Surrogate-model predictions

When cubic YH₂(110) on a tetragonal Hf₂Ge(112) substrate is calculated with surrogate r2SCAN+rVV10, the work of separation is 2.34 J/m².

We ran surrogate r2SCAN+rVV10 on P21/c Pd7Se2(001) on I4/mcm Ir3Si(110) and found that its work of separation is 3.62 J/m².

We ran surrogate r2SCAN+rVV10 on Pnma Ru4Si3(001) on Pnma BaCu2Se2(100) (remark: this method failed a lab check: work of separation) and found that its work of separation is 2.55 J/m².

We ran surrogate r2SCAN+rVV10 on tetragonal V₃B₂(100) on a tetragonal TaO₂(101) substrate and found that its work of separation is 3.5 J/m².

When Pm-3m FeNi3(110) on F-43m CdSe(110) is calculated with surrogate r2SCAN+rVV10 (remark: this method failed a lab check: work of separation), the work of separation is 1.84 J/m².

We ran surrogate r2SCAN+rVV10 on F-43m ZnSe(100) on P42/mbc SeO2(100) and found that its work of separation is 0.43 J/m².

We ran surrogate r2SCAN+rVV10 on tetragonal TiH₂(101) on a hexagonal TiB₂(10-12) substrate and found that its work of separation is 3.36 J/m².

We ran surrogate r2SCAN+rVV10 on tetragonal TiAl₃(001) on a monoclinic ZrSe₃(101) substrate (remark: this method failed a lab check: work of separation) and found that its work of separation is 2.06 J/m².

We ran surrogate r2SCAN+rVV10 on WC-type MoP(10-11) on a tetragonal Si₃Ge(210) [diamond structure (310)] substrate (remark: this method failed a lab check: work of separation) and found that its work of separation is 2.64 J/m².

When hexagonal Pt₂B(10-10) on a hexagonal WN(10-10) substrate is calculated with surrogate r2SCAN+rVV10, the work of separation is 1.81 J/m².

We ran surrogate r2SCAN+rVV10 on chalcopyrite ZnSnSb₂(101) on a hexagonal MoTe₂(0001) substrate and found that its work of separation is 0.23 J/m².

When cubic CdTe(110) on a cubic Rb₂O(110) substrate is calculated with surrogate r2SCAN+rVV10, the work of separation is 0.94 J/m².

When TiSi₂(010) (Fddd) on a monoclinic TiO(20-1) substrate is calculated with surrogate r2SCAN+rVV10, the work of separation is 2.3 J/m².

We ran surrogate r2SCAN+rVV10 on monoclinic BaBiO₃(010) on a rock-salt MgO(100) substrate and found that its work of separation is 0.9 J/m².

When tetragonal W₂B(211) on a WC-type MoP(10-11) substrate is calculated with surrogate r2SCAN+rVV10, the work of separation is 4.52 J/m².

When rhombohedral PtTe(0001) on a cubic LaSb(100) substrate is calculated with surrogate r2SCAN+rVV10, the work of separation is 0.73 J/m².

We ran surrogate r2SCAN+rVV10 on cubic ScPt₃(100) on a cubic HfC(100) substrate and found that its work of separation is 3.23 J/m².

When cubic V₃Ge(111) on a hexagonal ZnO(0001)A substrate is calculated with surrogate r2SCAN+rVV10 (remark: this method failed a lab check: work of separation), the work of separation is 3.92 J/m².

When tetragonal Nb₄O₅(201) on a hexagonal Pr(0001) substrate is calculated with surrogate r2SCAN+rVV10, the work of separation is 2.21 J/m².

When AgMg(110) on a ZrSi(210) substrate is calculated with surrogate r2SCAN+rVV10 (remark: this method has passed no lab check, and failed one on pairs that react), the work of separation is 2.13 J/m².

We ran surrogate r2SCAN+rVV10 on α-W(110) on a cubic LaRh₂(111) substrate and found that its work of separation is 3.53 J/m².

We ran surrogate r2SCAN+rVV10 on orthorhombic Co₂Si(101) on a hexagonal YB₂(11-20) substrate and found that its work of separation is 3.92 J/m².

When α-Al(111) on a rhombohedral PdCoO₂(01-15) substrate is calculated with surrogate r2SCAN+rVV10, the work of separation is 3.93 J/m².

When rhombohedral NaLuS₂(10-14) on a tetragonal Pb₂ZrTiO₆(110) [perovskite (100)] substrate is calculated with surrogate r2SCAN+rVV10, the work of separation is 1.56 J/m².

When monoclinic ZnSiO₃(110) on a cubic MgS(100) substrate is calculated with surrogate r2SCAN+rVV10, the work of separation is 0.67 J/m².

When olivine-type Ca₂GeO₄(100) on a trigonal MgAl₂C₂(10-11) substrate is calculated with surrogate r2SCAN+rVV10, the work of separation is 1.53 J/m².

We ran surrogate r2SCAN+rVV10 on ZrSi2-type HfGe₂(021) on a CsCl-type TlCl(110) substrate (remark: this method failed a lab check: work of separation) and found that its work of separation is 0.51 J/m².

When face-centered cubic Ni(100) on a L12 HfIr₃(110) substrate is calculated with surrogate r2SCAN+rVV10, the work of separation is 4.61 J/m².

We ran surrogate r2SCAN+rVV10 on bcc V(100) on a cubic InSb(110) substrate (remark: this method failed a lab check: work of separation) and found that its work of separation is 2.28 J/m².

When Fddd TiSi2(010) on Fm-3m TiN(100) is calculated with surrogate r2SCAN+rVV10, the work of separation is 1.41 J/m².

When tetragonal WB(001) on a hexagonal ScB₂(10-11) substrate is calculated with surrogate r2SCAN+rVV10, the work of separation is 4.25 J/m².

We ran surrogate r2SCAN+rVV10 on marcasite-type CuSe₂(101) on a cubic TiN(100) substrate and found that its work of separation is 1.21 J/m².